Rough figures, taken from calculations and perturbed at random

At the approximate HSE06 level, lutetium in place of one hafnium atom paired with an yttrium atom occupying a hafnium site in m-HfO2 shows a 0/-2 level, VBM-referenced of 1.08 eV.